| formula | space group | functional | estimated Eg^dir (with SOC) [eV] |
|---|---|---|---|
| Tl2Pt3SiO6 | P-3m1 | ML-r2SCAN meta-GGA | 1.26 |
| GeF4 (tetrafluorogermane) | I4/mmm | ML-GW (G0W0@r2SCAN) | 8.55 |
| B20H14Br2P4O2 | P-1 | ML-r2SCAN+rVV10 | 3.53 |
| Ba2Ti9Sn6Pb3O35 | P21/m | ML-GW (G0W0@r2SCAN) | 4.33 |